Values estimated by a neural network for materials that may not exist (not simulated directly)

* ZrNi2 [Fd-3m], (100) surface: ML-r2SCAN γ_surf 2.13 J/m²